# Learned estimates of DFT results (not simulated directly)

We ran ML-r2SCAN+rVV10 on amorphous Ti59Si25Co16 oxide (remark: a learned potential made the glass) and found that its Young's modulus is 94 GPa.